ML estimates for real and hypothetical materials:

We ran ML-DFT-HSE06 on YMgIn3SnN6(01-12) surface (P3) (from the bulk band edges) and found that its ionization potential (IP) is 5.16 eV.